Estimates for ideal, clean interfaces

{"compound": "P6/mmm LaGa2(10-12) on Pm-3m RuAl(110)", "method": "estimated r2SCAN+rVV10", "work of separation per unit area [J m⁻²]": 3}
{"compound": "AuCu3-type TmIn3(100) on an orthorhombic VB(010) substrate", "method": "estimated r2SCAN+rVV10", "work of separation per unit area [J m⁻²]": 3.24}
{"compound": "tetragonal Zr3Si(110) on a monoclinic La2Si2O7(011) substrate", "method": "estimated r2SCAN+rVV10", "remark": "this method failed a lab check: work of separation", "work of separation per unit area [J m⁻²]": 1.69}
{"compound": "TiN(001) coating on SnO2(101)", "method": "estimated r2SCAN+rVV10", "remark": "this method failed a lab check: a work of adhesion's change between two substrates", "interface separation energy [J m⁻²]": 2.51}
{"compound": "tetragonal BaNb4O6(001) on a cubic MgRh2O4(100) substrate", "method": "estimated r2SCAN+rVV10", "remark": "this method failed a lab check: work of separation", "work of separation per unit area [J m⁻²]": 2.76}
{"compound": "Ruddlesden-Popper Ca3Ti2O7(100) on a CsCl-type TlCl(100) substrate", "method": "estimated r2SCAN+rVV10", "work of separation per unit area [J m⁻²]": 0.41}
{"compound": "Pm-3m TiRu(100) on P-3m1 BaMg2As2(0001)", "method": "estimated r2SCAN+rVV10", "remark": "this method failed a lab check: work of separation", "work of separation per unit area [J m⁻²]": 2.33}
{"compound": "hexagonal CdSe(10-10) on a cubic Li2Te(110) substrate", "method": "estimated r2SCAN+rVV10", "work of separation per unit area [J m⁻²]": 0.41}
{"compound": "tetragonal ZrO2(101) on a hexagonal ZnS(10-10) substrate", "method": "estimated r2SCAN+rVV10", "work of separation per unit area [J m⁻²]": 0.94}
{"compound": "cubic C(100) on a cubic MnS(100) substrate", "method": "estimated r2SCAN+rVV10", "work of separation per unit area [J m⁻²]": 2.23}
{"compound": "cubic PtAl(110) on a hexagonal SrAs(10-10) substrate", "method": "estimated r2SCAN+rVV10", "remark": "this method failed a lab check: work of separation", "work of separation per unit area [J m⁻²]": 1.96}
{"compound": "tetragonal Ta2Ni(110) on a face-centered cubic Ni(110) substrate", "method": "estimated r2SCAN+rVV10", "work of separation per unit area [J m⁻²]": 5.42}